Surrogate-model predictions

compound, symmetry, system, functional, remark, result
wurtzite AlN, P63mc, B on Al's site next to P on Al's site, ML-predicted HSE06, -, "complex binding energy (energy cost of separating the pair) for p-type limit, E_F = E_v -0.23 eV"
alpha-quartz SiO2, P3221, Nb on Si's site next to interstitial Li, ML-estimated HSE06, -, complex binding energy (energy cost of separating the pair) for Nb_Si^{×} + Li_i^{•} -> (Nb_Si-Li_i)^{•} 0.27 eV
monoclinic HfO2, -, "diffusion of interstitial Sc, 3+ charge state", ML-predicted HSE06, -, migration barrier 2.5 eV
zinc-blende BN, -, F at an interstitial site next to a Zn dopant on a B site, ML-HSE06, shallow levels aren't counted, (-1/-2) thermodynamic transition level above the valence band edge 2.4 eV
monoclinic ZrO2, P21/c, N at an interstitial site next to Be at an interstitial site, ML-HSE06, shallow levels aren't counted, (+1/0) thermodynamic transition level above the valence band edge 3.14 eV
beta-Si3N4, P63/m, Mn at an interstitial site next to K at an interstitial site, surrogate HSE06, -, complex binding energy (energy cost of separating the pair) for K_i′ + Mn_i′ -> (K_i-Mn_i)′′ 0.44 eV
4H-SiC, -, Cu at an interstitial site next to a Se dopant on a Si site, ML-estimated HSE06, shallow levels aren't counted, (+1/0) thermodynamic transition level above the valence band edge 2.52 eV
diamond-cubic Ge, Fd-3m, B on Ge's site next to interstitial Mn, ML-predicted HSE06, shallow levels aren't counted, (+1/0) thermodynamic transition level above the valence band edge 0.47 eV